Neural-network predictions (not first-principles results)

Calculations on InAs<sub>1−x</sub>P<sub>x</sub> (x = 0.5)/In<sub>0.75</sub>Ga<sub>0.25</sub>As<sub>0.625</sub>P<sub>0.375</sub>, pseudomorphic on GaSb(110) with ML-HSE06 with spin–orbit coupling (remark: this method failed a lab check) yield a hole barrier from the first layer into the second of -0.11 eV.
With ML-r²SCAN+rVV10, we obtain for a (02-21)-oriented MgBeAl<sub>10</sub>Zn<sub>3</sub>O<sub>20</sub> surface (R3m, rhombohedral) an ionization potential of 6.13 eV.